RaSr₇Ru₂O₁₄ [P1], V(Sr) center by ML-HSE06 hybrid DFT (remark: further charges may be stable) → transition level above valence band (0/-1) 0.63 eV
Ag₂CdSiSe₄ [I4̄2m], Ag(Cd) center by ML-r2SCAN+rVV10 with HSE06 band edges (remark: further charges may be stable) → transition level above valence band (0/-1) 0.17 eV
ordered ZnSn₀.₅Si₀.₅N₂ [Pmn2₁], Al(Sn) center by ML-HSE06 hybrid DFT (remark: further charges may be stable) → transition level above valence band (0/-1) 0.24 eV
silicon pyrophosphate (SiP₂O₇) [P6₃/m], B(Si) center by ML-r2SCAN with HSE06 band edges (remark: further charges may be stable) → transition level above valence band (0/-1) 2.28 eV
CuInSiS₄ [I4̄], Fe(Cu) center by ML-r2SCAN with HSE06 band edges (remark: further charges may be stable) → transition level above valence band (0/-1) 2.78 eV
Ca₃SeS₂ [P3̄m1], C(Se) center by ML-HSE06 hybrid DFT (remark: further charges may be stable) → transition level above valence band (0/-1) 1.86 eV
iron(III) tantalate (FeTaO₄) [P2/c], V(Ta) center by ML-r2SCAN with HSE06 band edges (remark: further charges may be stable) → transition level above valence band (0/-1) 1.51 eV
Cd₃SeS₂ [Cc], V(Se) center by ML-DD-RSH-CAM (remark: further charges may be stable) → transition level above valence band (0/-1) 2.65 eV
Mn3VTe4 [P63/mmc], Mn vacancy by ML-r2SCAN with HSE06 band edges (remark: further charges may be stable) → transition level above valence band (0/-1) 0.26 eV
YN [P63mc], interstitial Y by ML-HSE06 hybrid DFT (remark: further charges may be stable) → transition level above valence band (0/-1) 2.80 eV
TlGeS2 [Pnma], N on S's site by ML-r2SCAN+rVV10 with HSE06 band edges (remark: further charges may be stable) → transition level above valence band (0/-1) 0.54 eV
barium hexafluorotitanate (BaTiF₆) [R3̄m], Al(Ti) center by ML-DD-RSH-CAM (remark: further charges may be stable) → transition level above valence band (0/-1) 4.00 eV
K2GeSe3 [P-1], Zn on Ge's site by ML-HSE06 hybrid DFT (remark: further charges may be stable) → transition level above valence band (0/-1) 1.31 eV
Ca2Ge7O16 [P-4b2], V on Ge's site by ML-r2SCAN with HSE06 band edges (remark: further charges may be stable) → transition level above valence band (0/-1) 3.87 eV
ZnIn₂TeSe₃ [P1], Sc(Zn) center by ML-r2SCAN+rVV10 with HSE06 band edges (remark: further charges may be stable) → transition level above valence band (0/-1) 1.81 eV
Ra₂InO₃Br [P4/nmm], V(Ra) center by ML-DD-RSH-CAM (remark: further charges may be stable) → transition level above valence band (0/-1) 1.24 eV
HfSnS₃ [Pnma], H(S) center by ML-HSE06 hybrid DFT (remark: further charges may be stable) → transition level above valence band (0/-1) 1.31 eV
KLaTe₂ [R3̄m], Br(Te) center by ML-r2SCAN+rVV10 with HSE06 band edges (remark: further charges may be stable) → transition level above valence band (0/-1) 2.44 eV
FrK₂Ag₃P₂ [R3̄m], vanadium dopant on a Fr site by ML-r2SCAN with HSE06 band edges (remark: further charges may be stable) → transition level above valence band (0/-1) 1.62 eV
NbS3 [P21/c], interstitial H by ML-HSE06 hybrid DFT (remark: further charges may be stable) → transition level above valence band (0/-1) 0.70 eV
RbPN₂ [I4̄2d], Si(N) center by ML-r2SCAN with HSE06 band edges (remark: further charges may be stable) → transition level above valence band (0/-1) 2.74 eV
C36H42O2 [P-1], O vacancy by ML-HSE06 hybrid DFT (remark: further charges may be stable) → transition level above valence band (0/-1) 3.45 eV
CdZnSe2 [Pmn21], In on Cd's site by ML-r2SCAN+rVV10 with HSE06 band edges (remark: further charges may be stable) → transition level above valence band (0/-1) 2.04 eV
barium metaphosphate (BaP₂O₆) [C2/c], V(P) center by ML-r2SCAN with HSE06 band edges (remark: further charges may be stable) → transition level above valence band (0/-1) 2.91 eV
SrLaInO4 [Pca21], Al on La's site by ML-r2SCAN with HSE06 band edges (remark: further charges may be stable) → transition level above valence band (0/-1) 4.10 eV
Bi6HfO8(PO4)2 [C2], Sn on Bi's site by ML-r2SCAN with HSE06 band edges (remark: further charges may be stable) → transition level above valence band (0/-1) 2.10 eV
C₄H₈AgN₃S [Ibam], V(N) center by ML-DD-RSH-CAM (remark: further charges may be stable) → transition level above valence band (0/-1) 4.16 eV
lutetium molybdate (Lu₂Mo₃O₁₂) [P4̄2₁m], Oᵢ center by ML-r2SCAN with HSE06 band edges (remark: further charges may be stable) → transition level above valence band (0/-1) 2.88 eV
silicon arsenide (SiAs) [C2/m], C(As) center by ML-HSE06 hybrid DFT (remark: further charges may be stable) → transition level above valence band (0/-1) 0.32 eV
NaDyS₂ [R3̄m], Zr(Dy) center by ML-DD-RSH-CAM (remark: further charges may be stable; 4f levels left out) → transition level above valence band (0/-1) 3.71 eV
CoP3 [Im-3], Ge on P's site by ML-r2SCAN with HSE06 band edges (remark: further charges may be stable) → transition level above valence band (0/-1) 0.00 eV
SnGeSeS [Pmn21], Ge on Sn's site by ML-r2SCAN with HSE06 band edges (remark: further charges may be stable) → transition level above valence band (0/-1) 1.10 eV